Ba3Ni4Ge2 in C2/m / ML-r²SCAN / absorption of a small sphere in water (700 to 1350 nm): 6.44 μm²/μm³
BaPd6Ge4 in P-6m2 / ML-r²SCAN / resistivity times mean free path along best axis: 15.5 ×10⁻¹⁶ Ω m²